Crystal	Functional	Unrelaxed work of separation [J/m²]
monolayer MoS2 on ZrSiTe	ML-r²SCAN+rVV10	0.29